Estimates, from a fitted model

ML-estimated Debye temperature [K]
As₂CaSn₂: 247
LuMgNi4: 343
Pd₃Se₁₆V₄ (C2/m, monoclinic): 188
Gd0.88Fe0.12: 176
SrAl₀.₈₉Ga₀.₁₁Ge: 265
Bi₃ReS₈: 193
ScTeS: 272
GaSV₃: 410
SrSn3Pt: 199
OPt₂Zr₄: 204
TeIr2: 216
Sn0.64Te0.2Pb0.36Se0.8: 193
Ga₀.₀₈Co₃Ge₆.₉₂: 412
V₂P₀.₅₃As₀.₄₇C: 647
NbOTaTiV: 349
Ga₆NiTm₂ (Pbam, orthorhombic): 314
Lu₂Rh₃Se₅: 241
PtYZn: 232
Ga₄₀O₂₁: 334
Bi₃Cr: 127
Cr₆Ni₆Si: 496
Cu₃Ge₄O₁₂Sr: 639
NdTiBrO3: 342
La₄Ir₂In₀.₉₄Ge₃.₈₈Al₀.₁₂: 242
ZrPdS: 299
FeOTe₂Y: 203
Y10Mg3AlSn6Pt2: 278
GdMo₂PdSi₂: 346
HgLa2: 141
As₁₂PrRh₄: 338
Ba₃MgO₆Pt (R3̄c, rhombohedral): 347
Cs₀.₉₇Rb₀.₀₃EuFe₄As₄: 247